Estimates, from a fitted model

Columns: ML-estimated formation enthalpy [eV/atom]; ML-estimated hardness [GPa]; ML-estimated Young's modulus [GPa]
cubic Ta₃.₄₈Sb₀.₅₂ (#223) | -0.12 7.4 230
LiCoS2 | -0.88 2.8 90
Sr₂PrZr₂Ga | -0.21 2.0 49
cubic CeIr (#221) | -0.81 3.0 76
bromine(I) chloride | -0.12 0.46 12
PdIn₃ | -0.38 2.4 76
trigonal ErI₂ (#164) | -1.44 1.0 28
CuGe | 0.00 3.8 120